# A fitted model's guesses for possibly hypothetical materials (not first-principles results)

When C on the As site in As2 Mg1 Sn1 in I-42d is calculated with ML-r²SCAN+rVV10 with HSE06 band edges (remark: further charges may be stable), the (-/0) acceptor level above the valence band is 0.04 eV. We ran ML-r²SCAN+rVV10 with HSE06 band edges on a ZrSiS(001) contact to cubic HfO2(111) (remark: this method failed a lab check) and found that its Schottky barrier to the conduction band is 2.10 eV.